Surrogate-model predictions (not simulated directly).

When amorphous Zn41In27Sn25Ga7 oxide is calculated with ML-r2SCAN (remark: a learned potential made the glass), the dielectric constant κ (static) is 14.8.